Approximate values from a learned model for known or invented materials.

ML-r2SCAN run on tetragonal PtRhSr₆ in I4/mmm finished: maximum plasma frequency = 2.84 eV